Surrogate-model predictions

At the surrogate r2SCAN+rVV10 level, tetragonal Zr3GeO8(101) on a cubic CaO(100) substrate shows a work of separation of 1.3 J/m².
At the surrogate r2SCAN+rVV10 level, cubic SrTe(100) on a tetragonal TeO2(101) substrate shows a work of separation of 0.8 J/m².
At the surrogate r2SCAN+rVV10 level, cubic NdB6(111) on an orthorhombic RuP2(001) substrate (remark: this method failed a lab check: work of separation) shows a work of separation of 2.2 J/m².
At the surrogate r2SCAN+rVV10 level, tetragonal Ta3B2(100) on a tetragonal AgLaOS(001) substrate (remark: this method failed a lab check: work of separation) shows a work of separation of 3.2 J/m².
According to surrogate r2SCAN+rVV10, tetragonal AgAlTe2(110) on an orthorhombic BaZnOS(110) substrate has a work of separation of 1 J/m².
According to surrogate r2SCAN+rVV10, P63/mmc Ti(0001) on Fm-3m HfB12(110) has a work of separation of 6 J/m².
At the surrogate r2SCAN+rVV10 level, hexagonal CdS(11-20) on a trigonal BeF2(10-11) substrate shows a work of separation of 0.4 J/m².
According to surrogate r2SCAN+rVV10, cubic Na(110) on a cubic Mo(100) substrate has a work of separation of 1.2 J/m².
According to surrogate r2SCAN+rVV10, orthorhombic AuSn4(010) on a cubic CuAu3(100) substrate has a work of separation of 1.9 J/m².
According to surrogate r2SCAN+rVV10, tetragonal V3S(110) on a rhombohedral TeO3(10-11) substrate (remark: this method failed a lab check: work of separation) has a work of separation of 5.6 J/m².
According to surrogate r2SCAN+rVV10, tetragonal CuAl2(101) on a rhombohedral CuRhO2(10-11) substrate (remark: this method failed a lab check: work of separation) has a work of separation of 3.1 J/m².
According to surrogate r2SCAN+rVV10, I4/mmm TiH2(101) on I4mm Pb2ZrTiO6(100) [perovskite (110)] (remark: this method failed a lab check: work of separation) has a work of separation of 1.3 J/m².
At the surrogate r2SCAN+rVV10 level, cubic Au(100) on a tetragonal LaCuOSe(101) substrate (remark: this method failed a lab check: work of separation) shows a work of separation of 1.1 J/m².
At the surrogate r2SCAN+rVV10 level, cubic LaH2(111) on a cubic V3Sb(111) substrate shows a work of separation of 2.5 J/m².
At the surrogate r2SCAN+rVV10 level, rhombohedral SrSn2As2(0001) on a trigonal Hf2N2S(0001) substrate (remark: this method failed a lab check: work of separation) shows a work of separation of 0.4 J/m².
At the surrogate r2SCAN+rVV10 level, orthorhombic LaLuO3(100) on an orthorhombic SiS2(110) substrate shows a work of separation of 0.3 J/m².
At the surrogate r2SCAN+rVV10 level, cubic TmIn3(110) on a rhombohedral Al2O3(01-12) substrate (remark: this method failed a lab check: work of separation) shows a work of separation of 1.2 J/m².
According to surrogate r2SCAN+rVV10, monoclinic MoTe2(001) on a monoclinic TaTe2(20-1) substrate has a work of separation of 0.4 J/m².
According to surrogate r2SCAN+rVV10, R-3m SrNiF6(11-20) on R3m MoS2(0001) has a work of separation of 0.3 J/m².
According to surrogate r2SCAN+rVV10, cubic LaMg2(111) on an orthorhombic HfSi2(010) substrate has a work of separation of 2.7 J/m².
At the surrogate r2SCAN+rVV10 level, tetragonal W2B(001) on a hexagonal MoSe2(0001) substrate (remark: this method failed a lab check: work of separation) shows a work of separation of 1.7 J/m².
At the surrogate r2SCAN+rVV10 level, cubic HfMo2(111) on a cubic LaZn(110) substrate shows a work of separation of 3.4 J/m².
At the surrogate r2SCAN+rVV10 level, hexagonal TiB2(0001) on a rhombohedral ZnTiO3(0001) substrate (remark: this method failed a lab check: work of separation) shows a work of separation of 3.2 J/m².
According to surrogate r2SCAN+rVV10, cubic Bi2Ir2O7(111) on a monoclinic TaTe2(20-1) substrate has a work of separation of 1.1 J/m².
At the surrogate r2SCAN+rVV10 level, tetragonal WSi2(101) on a hexagonal WB2(0001) substrate shows a work of separation of 4.8 J/m².
According to surrogate r2SCAN+rVV10, tetragonal YSi2(001) on a trigonal SrMg2N2(10-11) substrate (remark: this method failed a lab check: work of separation) has a work of separation of 1.2 J/m².
According to surrogate r2SCAN+rVV10, hexagonal MgTe(10-10) on a trigonal Mg4Nb2O9(0001) substrate has a work of separation of 0.9 J/m².
At the surrogate r2SCAN+rVV10 level, cubic Al(111) on a tetragonal K2PdCl4(001) substrate (remark: this method failed a lab check: work of separation) shows a work of separation of 0.2 J/m².
According to surrogate r2SCAN+rVV10, P6/mmm YCu5(0001) on P6/mmm BaAg5(0001) has a work of separation of 2.5 J/m².
At the surrogate r2SCAN+rVV10 level, Fd-3m ZnGa2O4(110) on Fm-3m SnF3(110) shows a work of separation of 1.3 J/m².
According to surrogate r2SCAN+rVV10, F-43m InP(100) on Fm-3m SrCl2(111) has a work of separation of 0.3 J/m².
According to surrogate r2SCAN+rVV10, trigonal Co2AlSi2(0001) on a rhombohedral YOF(01-12) substrate (remark: this method failed a lab check: work of separation) has a work of separation of 1.4 J/m².